Rough figures, taken from calculations and perturbed at random

At the approximate HSE06 level, a vacancy of Al next to a vacancy of O in θ-Al2O3 shows a transition level above valence band (+2/+1) of 0.31 eV.
At the approximate HSE06 level, substitutional Ge on the La site immediately neighbouring Ge at a site normally held by La in A-La2O3 (remark: the host may rearrange around Ge_La–Ge_La(+3)) shows a transition level above valence band (+3/+2) of 0.64 eV.
According to approximate HSE06, Sc in place of one Al atom next to a missing N atom in wurtzite AlN (P63mc) has a transition level above valence band (-1/-2) of 5.16 eV.
At the approximate HSE06 level, a nearest-neighbor pair of W at a Hf site and substitutional Al on the Hf sublattice in Hf0.5Zr0.5O2 in hafnia's polar orthorhombic form, with Hf and Zr in alternate (001) planes (remark: some electrons of Al_Hf–W_Hf(-4) may be the host's own; Al_Hf–W_Hf(-4) may not be converged) shows an energy of the -2/-4 transition above the valence band top of 5.13 eV.
According to approximate HSE06, In on Hf's site next to N on O's site in monoclinic HfO2 has a ε(+3/+1) above the valence band maximum of 1.84 eV.
At the approximate HSE06 level, one H atom in an interstitial position immediately neighbouring substitutional Be on the Si site in 4H-SiC shows a transition level for 0/-1 relative to the VBM of 0.37 eV.
At the approximate HSE06 level, Ca on Zr's site next to Sc on Zr's site in monoclinic ZrO2 (remark: the host may rearrange around Ca_Zr–Sc_Zr(0); the host may rearrange around Ca_Zr–Sc_Zr(-1)) shows a ε(0/-1) above the valence band maximum of 0.88 eV.